These calculated values have been blurred a little, so none is exact.

For a system consisting of Sn replacing Al or Ga at the interface of AlAs grown on GaAs(001) (1.56×10¹⁴ cm⁻²), the approximate HSE06 hybrid DFT energy to transfer the dopant from the GaAs interior to the interface is 0.0 eV.
Within the approximate HSE06 hybrid DFT approximation, the energy to transfer the dopant from the In0.5Al0.5As interior to the interface for carbon substituted for arsenic at the interface of In0.5Al0.5As grown on In0.5Ga0.5As(001) (1.44×10¹⁴ cm⁻²) takes the value about 0.01 eV.
The entry for orthorhombic Gd3NbO7(100) on top of cubic ZrCoBi(110) (remark: 4f levels left out) records the approximate r²SCAN+rVV10 with HSE06 band edges valence band lineup (Gd3NbO7 measured from ZrCoBi) as -2.5 eV.
When substitutional In on Si site 2 of plane 3, with 4 Si nearest neighbors, in sample 3 of an amorphous Ti0.50Si0.50 contact to Si is treated with approximate r²SCAN (VASP, relaxed), the electron SBH shift is about 0.47 eV.
As for an yttrium–germanium defect pair (Y(Al)–Ge(Al)) in wurtzite AlN (P63mc), the binding energy E_b for p-type limit, E_F = E_v (positive means attraction) with approximate HSE06 hybrid DFT comes out at about 0.07 eV.
Estimated binding energy E_b for neutral defects (positive means attraction) for P on Si's site next to a vacancy of Si in diamond cubic Si (Fd-3m) (approximate HSE06 hybrid DFT): about 1.8 eV.
Method: approximate PBE0; property: binding energy E_b for N(O)^{1-} + N(O)^{1-} -> (N(O)–N(O))^{2-} (positive means attraction); structure: a nitrogen–nitrogen defect pair (N(O)–N(O)) in rutile GeO2 (P42/mnm); value: -0.1 eV.
Evaluating the binding energy E_b for Ge(Al)^{1+} + Li(Al)^{2-} -> (Ge(Al)–Li(Al))^{1-} (positive means attraction) for a lithium–germanium defect pair (Li(Al)–Ge(Al)) in wurtzite AlN with approximate HSE06 hybrid DFT gives 1.20 eV.
Question: For orthorhombic ZrSi2(010) grown on cubic Po(100), what is the separation work in approximate r²SCAN+rVV10? Answer: 2.25 J m⁻².
For a vacancy of Hf next to a vacancy of O in HfO2 (Pca21) (remark: the host may rearrange around v_Hf–v_O(+1); the host may rearrange around v_Hf(-1); v_Hf can rearrange into a lower defect), the binding energy E_b for V(Hf)^{1-} + V(O)^{2+} -> (V(Hf)–V(O))^{1+} (positive means attraction) at the approximate HSE06 hybrid DFT level of theory is about 1.89 eV.
For reference, the approximate r²SCAN+rVV10 with HSE06 band edges electron injection barrier for hexagonal Co(0001) on orthorhombic InGaN2(010) [wurtzite (10-10)] (remark: this method failed a lab check: a barrier's change between two metals on one substrate) is -0.1 eV.
